{"compound": "triclinic Ca3LaZr4AsO11", "space_group": "P-1, triclinic", "method": "ML-r2SCAN", "estimated VBM–CBM gap [eV]": 1.54}
{"compound": "tetragonal La5IrS4", "space_group": "I4/m, tetragonal", "method": "ML-r2SCAN+rVV10", "estimated VBM–CBM gap [eV]": 0.00}